README: all listed values are machine-learned estimates of what the stated method would give and should not be cited as calculations or measurements. Some random noise has been added.

Note that the estimated r2SCAN segregation energy (best interface site versus semiconductor bulk, negative values favour pile-up) for a single Pd interstitial at the boundary between Si(001) and a film of amorphous In0.8Nb0.2O1.7 (remark: an idealized interface; a learned potential made the glass) is -1.48 eV.
Using estimated r2SCAN, we find that the interfacial segregation energy for the Sc5Si3/Ge(001) interface with one Mn atom in an interstitial position (remark: an idealized interface) is -3.2 eV.
This section concerns N at an interstitial site at the junction of Nb3Ga and Ge(110) (remark: an idealized interface), whose segregation energy (negative when the best interface site is more stable than a site inside the semiconductor) in estimated r2SCAN is -2.9 eV.
Note on an overlayer of Ru(0001) on MgGa2O4(001) (spinel structure) with Cr at an areal density of 9.4 nm^-2 at the buried interface (remark: not checked against measurements): relaxed work of adhesion with estimated r2SCAN is about 1.9 J/m².
Evaluating the neutral binding energy (referenced to the two isolated neutral defects, positive if pairing is favoured) for anatase TiO2 containing substitutional In on the Ti site and a single Br atom replacing O as nearest neighbours with estimated HSE06 gives about 3.3 eV.
In estimated r2SCAN, the segregation energy per atom (most stable interface position minus a position inside the semiconductor) associated with Ga substituting for Si at the interface between MnSi (FeSi type) and SiGe(001) (remark: an idealized interface) is -0.6 eV.
The estimated HSE06 value of the pair stabilization energy (energy saved by combining two neutral defects into a neutral complex) for Nb at an interstitial site adjacent to Si occupying one Hf site in monoclinic HfO2 is 3.39 eV.
For the work of adhesion (energy per area to part the interface into relaxed surfaces, leaving the impurity where the energy is lower) for an overlayer of Na(110) on Si-ended FeSi-type CoSi(111) with 3.8e14 atoms/cm² of Ti at the buried interface (remark: this method has passed no lab check, and failed one on pairs that react), the estimated r2SCAN+rVV10 value is 1.25 J/m2.
Estimated r2SCAN+rVV10 interfacial work of separation (both surfaces relaxed, impurity retained by the one that binds it more strongly) for Bi(0001) on Ti-ended 211 MAX-type Ti2AlN(0001) with Ti at 0.43 monolayer coverage where the two meet (remark: this method has passed no lab check, and failed one on pairs that react): 2.9 J/m².
The estimated r2SCAN data give the relaxed work of separation for the Cr(110)/FeB-type TiB(101) boundary decorated with S at 0.17 monolayer coverage (remark: not checked against measurements) as 2.0 J/m2.
For an interstitial Cl atom at the boundary between SiGe(001) and a film of Zr2Ni (remark: an idealized interface), estimated r2SCAN gives the dopant segregation energy as -3.9 eV.
For a system consisting of a substitutional Bi atom at the buried interface of TiRh3-covered SiGe(110) (remark: an idealized interface), the estimated r2SCAN interface segregation energy (referenced to the dopant inside the semiconductor, negative if the best interface site attracts it) is -1.8 eV.
Note that the estimated HSE06 defect-pair binding energy for interstitial Mn and P substituting for O on neighbouring sites in α-Al2O3 (remark: all defects neutral) is 5.2 eV.
Note that the estimated HSE06 pair binding energy (neutral charge states, negative if unbound) for a defect pair in In0.5Ga0.5As, with In and Ga in alternate (001) planes (the real alloy is mostly random) with a single Ni atom replacing In next to interstitial H is 0.6 eV.
